La3AgSiS7 (Fmm2)
functional: ML-DFT-r2SCAN
wavenumber of the most intense infrared band: 386 cm-1

YBiAs₂O₈ (C2/c, No. 15)
functional: ML-DFT-r2SCAN
wavenumber of the most intense infrared band: 772 cm-1